ML-HSE06 hybrid DFT predicts that a (110)-oriented surface of NaYbIrH6 in #216 (from the bulk band edges) has an ionization potential of 4.15 eV.

ML-r2SCAN meta-GGA gives a (011)-oriented surface of AgAlS2 in #33 (from the bulk band edges) an ionization potential of 6.40 eV.

ML-r2SCAN meta-GGA gives a (311)-oriented surface of Ba2AlTaO6 in #225 (from the bulk band edges) an ionization potential of 5.54 eV.

ML-HSE06 hybrid DFT predicts that the (001) surface of Ba5Sb2OSe in P4/mmm (from the bulk band edges) has an ionization potential of 3.54 eV.

ML-HSE06 hybrid DFT predicts that a (001)-oriented surface of Nd2CrO6 in #15 (from the bulk band edges) (remark: 4f levels left out) has an ionization potential of 6.52 eV.

ML-r2SCAN meta-GGA predicts that a (100)-oriented surface of Ra2TbIrO6 in #2 (from the bulk band edges) (remark: 4f levels left out) has an ionization potential of 2.89 eV.

ML-r2SCAN meta-GGA predicts that the (0001) surface of CdZnSeTe in P3m1 (from the bulk band edges) has an ionization potential of 5.48 eV.

ML-HSE06 hybrid DFT predicts that a (111)-oriented surface of Mg4Se3S in #221 (from the bulk band edges) has an ionization potential of 6.07 eV.

ML-r2SCAN meta-GGA gives a (110)-oriented surface of LiPaN2 in #10 (from the bulk band edges) an ionization potential of 3.64 eV.

ML-HSE06 hybrid DFT predicts that a (11-20)-oriented surface of Sr7PrNb3CuO17 in #146 (from the bulk band edges) (remark: 4f levels left out) has an ionization potential of 4.63 eV.

ML-r2SCAN+U gives the (111) surface of C2H6MnO6 in P21/c (from the bulk band edges) an ionization potential of 5.53 eV.

ML-HSE06 hybrid DFT gives the (101) surface of TlCdGaF6 in Imma (from the bulk band edges) an ionization potential of 8.38 eV.

ML-r2SCAN+rVV10 gives the (10-10) surface of Na6CoSe4 in P63mc (from the bulk band edges) an ionization potential of 3.39 eV.

ML-r2SCAN meta-GGA gives a (110)-oriented surface of ZrOS in #129 (from the bulk band edges) an ionization potential of 6.09 eV.

ML-r2SCAN meta-GGA predicts that a (001)-oriented surface of Ra2BiSbO6 in #12 (from the bulk band edges) has an ionization potential of 3.37 eV.

ML-HSE06 hybrid DFT predicts that the (101) surface of Ba3Co2As4 in C2/c (from the bulk band edges) has an ionization potential of 3.52 eV.